# Approximate values from a learned model for real and hypothetical materials (not simulated directly)

[ML-r²SCAN] Ba3O2(O2) in C2/c: estimated Eg (direct) = 2.8 eV
[ML-r²SCAN] SrZnC2N4 in Cmcm: estimated Eg (direct) = 3.7 eV